Surrogate-model predictions

When FeNi3(100) [Pm-3m] covered by TbZn(110) [Pm-3m] is calculated with surrogate r2SCAN+rVV10, the work of separation is 3.68 J m-2.

When AlF3(10-11) [R-3c] covered by YNi2(111) [Fd-3m] is calculated with surrogate r2SCAN+rVV10 (remark: this method failed a lab check: work of separation), the work of separation is 1.89 J m-2.

We ran surrogate r2SCAN+rVV10 on CaPtO3(010) [Cmcm] covered by MoTe2(0001) [P63/mmc] and found that its work of separation is 0.68 J m-2.

When Ca2Ge(001) [Pnma] covered by Pr(0001) [P63/mmc] is calculated with surrogate r2SCAN+rVV10 (remark: this method failed a lab check: work of separation), the work of separation is 1.27 J m-2.

When NbSi2(10-10) [P6222] covered by RuB2(001) [Pmmn] is calculated with surrogate r2SCAN+rVV10, the work of separation is 4.85 J m-2.

When P-6m2 NbN(10-11) on Pnma PtSi(101) is calculated with surrogate r2SCAN+rVV10, the work of separation is 3.33 J m-2.

We ran surrogate r2SCAN+rVV10 on ZnSnF6(01-12) [R-3] covered by Mg(10-11) [P63/mmc] (remark: this method failed a lab check: work of separation) and found that its work of separation is 3.31 J m-2.

We ran surrogate r2SCAN+rVV10 on Sc(0001) deposited on CrB-type TaB(101) (remark: this method has passed no lab check, and failed one on pairs that react) and found that its work of separation is 3.69 J m-2.

We ran surrogate r2SCAN+rVV10 on MgF2(100) [P42/mnm] covered by PtS(101) [P42/mmc] and found that its work of separation is 0.48 J m-2.

When CaBr2(100) [Pnnm] covered by Ir3Si4(100) [Pnma] is calculated with surrogate r2SCAN+rVV10 (remark: this method failed a lab check: work of separation), the work of separation is 0.47 J m-2.

When P63/mmc Ti(0001) on Pm-3m Cu3Au(100) is calculated with surrogate r2SCAN+rVV10, the work of separation is 4.34 J m-2.

When F-43m AlAs(111)A on P-3m1 Pr2O3(0001) is calculated with surrogate r2SCAN+rVV10, the work of separation is 1.77 J m-2.